Estimates for ideal, clean interfaces

When Cmcm VB(010) on Pm-3m ScAl3(110) is calculated with surrogate r2SCAN+rVV10, the ideal work of separation (W_sep) is 4.21 J m⁻².
When a film of Mo(110) on ZrC(001) is calculated with surrogate r2SCAN+rVV10 (remark: this method has passed no lab check, and failed one on pairs that react), the separation work is 3.53 J m⁻².
When the cubic ZrIr3(100)/trigonal IrGe4(10-10) interface is calculated with surrogate r2SCAN+rVV10, the ideal work of separation (W_sep) is 4.27 J m⁻².
When the cubic Nb3Sn(110)/hexagonal K3Bi(0001) interface is calculated with surrogate r2SCAN+rVV10 (remark: this method failed a lab check: work of separation), the ideal work of separation (W_sep) is 0.94 J m⁻².
We ran surrogate r2SCAN+rVV10 on the orthorhombic Co2Si(001)/hexagonal MoP(10-10) interface and found that its ideal work of separation (W_sep) is 3.08 J m⁻².
We ran surrogate r2SCAN+rVV10 on Pm-3m LaSn3(100) on P63mc CdSe(10-10) (remark: this method failed a lab check: work of separation) and found that its ideal work of separation (W_sep) is 1 J m⁻².
When Fm-3m Cu(100) on P6222 NbGe2(0001) is calculated with surrogate r2SCAN+rVV10, the ideal work of separation (W_sep) is 3.17 J m⁻².
We ran surrogate r2SCAN+rVV10 on the cubic NdHg(111)/trigonal SrZn2P2(0001) interface (remark: this method failed a lab check: work of separation) and found that its ideal work of separation (W_sep) is 1.59 J m⁻².
We ran surrogate r2SCAN+rVV10 on a film of Ru(0001) on NaF(110) (remark: this method failed a lab check: a work of adhesion's change between two substrates) and found that its separation work is 0.64 J m⁻².
When CuPd(110) on TiAl-ended Ti3AlN(001) (antiperovskite structure) is calculated with surrogate r2SCAN+rVV10 (remark: this method has passed no lab check, and failed one on pairs that react), the separation work is 3.81 J m⁻².
When the hexagonal Hf3Al3C5(0001)/rhombohedral RbLaS2(0001) interface is calculated with surrogate r2SCAN+rVV10 (remark: this method failed a lab check: work of separation), the ideal work of separation (W_sep) is 0.28 J m⁻².
When the tetragonal W2B(101)/hexagonal TaB2(0001) interface is calculated with surrogate r2SCAN+rVV10, the ideal work of separation (W_sep) is 5.8 J m⁻².